Y2TiAl3 (R-3m), (10-14) surface by ML-r2SCAN → vacuum work function 3.50 eV
TaCa₇ (Fm-3m, no. 225) by ML-r2SCAN → bulk elastic modulus 21.2 GPa